Rough figures, taken from calculations and perturbed at random

| Formula | Space group | System | Functional | Remark | Result |
|---|---|---|---|---|---|
| diamond cubic Si | Fd-3m | Sb on Si's site next to a vacancy of Si | approximate HSE | - | binding energy (positive if they attract) (between neutral defects) 1.65 eV |
| zinc blende gallium antimonide | No. 216 | V_Ga–Si_Sb | approximate HSE | Si_Sb–v_Ga can rearrange into a lower defect | binding energy (positive if they attract) (Si_Sb(-1) + v_Ga(-1) + h⁺ → Si_Sb–v_Ga(-1)) -0.22 eV |
| corundum (alumina) | - | Zn_Al–Ge_Al | approximate HSE | - | transition level above valence band (+1/0) -0.22 eV |
| hexagonal gallium nitride | - | Fe_Ga–Ca_Ga | approximate HSE | - | binding energy (positive if they attract) (Ca_Ga(+1) + Fe_Ga(0) → Ca_Ga–Fe_Ga(+1)) 0.47 eV |